At the ML-r2SCAN + SOC level, O6At14Cl4N2Pd (P-1) shows a valence spin splitting coefficient α of 0.0000 eV Å.
At the ML-r2SCAN+rVV10 level, I41/amd YSi2(001) on P-31m Ta2N(11-2-1) shows a shortest distance across of 2.28 Å.
At the ML-HSE06 level, NiPTe3 (C2/m) shows an electronic polarisability of 29.0 Å³ per formula unit.
According to ML-PBEsol+U, Rb5AgBIrF13 (P-1) has a reflectance below the gap of 0.0495.
According to ML-r2SCAN, TaScSrBaO6 (I-4) has an elastic constant (C44) of 85.2 GPa.
At the ML-r2SCAN level, Sc3Zr2NbC6 (C2/m) shows a resistivity times mean free path along best axis of 13.8 ×10⁻¹⁶ Ω m².
At the ML-r2SCAN shifted to the HSE06 gap + SOC level, Tl2BiSe4I (Pnma) shows a refractive index at 589 nm of 4.16.
At the ML-r2SCAN level, Cs3VO(GeO3)(O2)2 (Cm) shows a largest harvesting figure of 1.38 GPa.
At the ML-r2SCAN+rVV10 level, C26H22V4O6 (R3) shows a distance to the next conduction band of 0.04 eV.
According to ML-r2SCAN, FeCaP3 (I4mm) has a mean field temperature of 238 K.
According to ML-r2SCAN, ZnRbH3 (P6_3/mmc) has an electron polaron mass of 0.62 m_e.
At the ML-r2SCAN+rVV10 level, Sb5Nb3O15 (Pnc2) shows a formation energy with spin-orbit coupling of -2.09 eV/atom.
According to ML-r2SCAN+rVV10, the fcc Al(111)/fcc Au(111) interface, coincidence cell 2 has a shortest distance across of 2.53 Å.
At the ML-r2SCAN level, ScZrSbO6 (P-31c) shows a predicted least direct gap slope with log volume of -3.37 eV.
According to ML-r2SCAN, Sc4SiC2S (Cccm) has an interband ε2 (0.75 eV) of 9.6.
At the ML-r2SCAN level, V2Te2Rh (P4/mbm) shows a mean interband ε2 from 800 to 2500 nm of 20.3.